a-Se55As24Ag21 by ML-r2SCAN+rVV10 (remark: a learned potential made the glass) → modulus of elasticity 25.7 GPa
BaSn2As14 (R-3), interstitial As by ML-hybrid DFT (HSE06) (remark: further charges may be stable) → (1+/0) charge transition level above the VBM 0.60 eV
cubic SrAuAg(110) (Ia-3d, #230) by ML-DFT (r2SCAN) → surface energy σ 0.68 J/m^2
rhombohedral BaNbReO7 (R-3, #148) by ML-DFT (r2SCAN) → bulk elastic modulus 46.2 GPa
Hg in Au at 550 K by ML-DFT (r2SCAN) → free energy of solute segregation to grain boundaries -0.27 eV
tetragonal Ca2Cu3Al5 (P4mm, #99) by ML-DFT (r2SCAN) → unscreened plasma frequency ωp from the r²SCAN functional 5.80 eV
tetragonal WMn2Pd9 (P4/mmm, #123) by ML-DFT (r2SCAN) → estimated band gap Eg 0.00 eV
Cu2ZnSnSe4(001) deposited on MgAl2Se4(0001) by ML-r2SCAN+rVV10 with HSE06 band edges → barrier height for holes going from Cu2ZnSnSe4 to MgAl2Se4 0.66 eV
rhombohedral Ba4Sr5Hf3 (R3m, #160) by ML-DFT (r2SCAN) → E_f 0.15 eV per atom
Li2Zn9CdIn2Ge (I4/mmm), (100) surface by ML-DFT (r2SCAN) → surface energy σ 0.62 J/m^2
monoclinic ordered In0.25Ga0.75N (Cm, #8), Cr atom occupying a Ga lattice site (Cr_{Ga}) by an ML model of the study of a defect (r2SCAN, against HSE06's band edges) (remark: further charges may be stable) → defect formation energy E_f (EF at midgap, most favorable chemical potentials) 0.50 eV
IrSi(010)/OsAl2(101) interface by ML-r2SCAN+rVV10 with HSE06 band edges (remark: this method failed a lab check) → n-type Schottky barrier 0.83 eV